Rough figures, taken from calculations and perturbed at random.

The approximate r2SCAN functional places the dopant energy at the interface relative to that in bulk Si$_{0.75}$Ge$_{0.25}$ for Se incorporated on Ge or Si sites at the boundary between the Si$_{0.75}$Ge$_{0.25}$ layer and the underlying Si(001) (0.84×10¹⁴ per cm²) (remark: the alloy is an ordered stand-in) at 0.06 eV.
Entry for substitutional N on Ge or Si sites at the Si$_{0.5}$Ge$_{0.5}$/Ge(001) interface (1.55×10¹⁴ per cm²) (remark: another sort of site lies lower; the alloy is an ordered stand-in): approximate r2SCAN E$_{seg}$ (from bulk Ge) = -0.49 eV.
For an interstitial copper impurity at the film-substrate interface of Si$_{0.75}$Ge$_{0.25}$ on Si(001) (0.84×10¹⁴ per cm²) (remark: the alloy is an ordered stand-in), the dopant energy at the interface relative to that in bulk Si$_{0.75}$Ge$_{0.25}$ at the approximate r2SCAN level of theory is 0.0 eV.
In the approximate HSE06 description of Bi incorporated on Ge or Si sites at the boundary between the Si$_{0.75}$Ge$_{0.25}$ layer and the underlying Si(110) (1.19×10¹⁴ per cm²) (remark: the alloy is an ordered stand-in), the dopant energy at the interface relative to that in bulk Si$_{0.75}$Ge$_{0.25}$ is about -0.06 eV.
Within approximate r2SCAN, the dopant energy at the interface relative to that in bulk In$_{0.5}$Ga$_{0.5}$As for Cd_Al, Cd_Ga or Cd_In at the In$_{0.5}$Al$_{0.5}$As/In$_{0.5}$Ga$_{0.5}$As(001) interface (1.44×10¹⁴ per cm²) comes to 0.1 eV.
With exchange and correlation described by approximate r2SCAN, the dopant energy at the interface relative to that in bulk Al$_{0.25}$Ga$_{0.75}$N for As in place of N at the interface of Al0.25Ga0.75N on GaN(0001) (2.85×10¹⁴ per cm²) is -0.38 eV.
